Calculated results with some random noise added

At the approximate HSE06 level, an Y_Al substitution next to a H interstitial in wurtzite AlN shows a binding energy of the -1 complex of 0.56 eV.

At the approximate HSE06 level, the O interstitial immediately neighbouring O at an interstitial site in beta-Si3N4 (remark: O_i–O_i can rearrange into a lower defect; the host may rearrange around O_i(-2)) shows a binding energy for E_F pinned at mid-gap of 0.79 eV.

According to approximate HSE06, interstitial F next to interstitial F in monoclinic ZrO2 (remark: F_i can rearrange into a lower defect) has a binding energy (positive if they attract) (Fermi level at mid-gap) of 0.18 eV.

According to approximate HSE06, a nearest-neighbor pair of a missing indium atom and the arsenic vacancy in CuAu-I ordered InGaAs2 in P-4m2 (an ordered alloy) has a +1/0 ionization level above the VBM of 0.22 eV.

According to approximate HSE06, the C_N-Ca_Ga complex in wurtzite GaN in P63mc has a transition level above valence band (+2/-1) of 1.08 eV.

At the approximate r2SCAN level, Be in interstitial configuration carrying total charge +2 in litharge-type SnO shows a hopping barrier for long-range diffusion (within the (0 0 1) plane) of 0.98 eV.

At the approximate HSE06 level, C on O's site next to Ga on Si's site in α-quartz SiO2 in P3221 (remark: C_O–Ga_Si(+1) has rearranged away from the named sites; C_O–Ga_Si can rearrange into a lower defect) shows an energy of the +1/0 transition below the conduction band bottom of 4 eV.

At the approximate HSE06 level, the 1NN complex of Al at a site normally held by Ga with the C_O substitutional defect in β-Ga2O3 in C2/m (remark: Al_Ga–C_O(+2) has rearranged away from the named sites; the host may rearrange around Al_Ga–C_O(+2); the host may rearrange around C_O(+2)) shows a stabilization energy of the pair in Al_Ga(0) + C_O(+2) → Al_Ga–C_O(+2) of 0.08 eV.

According to approximate HSE06, F on O's site next to a vacancy of O in C-type Y2O3 has an energy of the +2/+1 transition above the valence band top of 3.79 eV.

According to approximate HSE06, one Zr atom in place of a host Hf atom directly beside Sr substituting for Hf in HfO2 in Pca21 (remark: the host may rearrange around Sr_Hf–Zr_Hf(+2); the host may rearrange around Sr_Hf–Zr_Hf(+1)) has a ε(+2/+1) above the valence band maximum of 0.41 eV.

According to approximate HSE06, P on Si's site next to Zn on Si's site in silicon (remark: at or just beyond a band edge in HSE06) has a ε(+1/0) referenced to the valence band edge of -0.1 eV.

At the approximate r2SCAN level, In in interstitial configuration in the +1 charge state in zinc-blende CdTe shows a migration barrier (in all three dimensions) of 1.19 eV.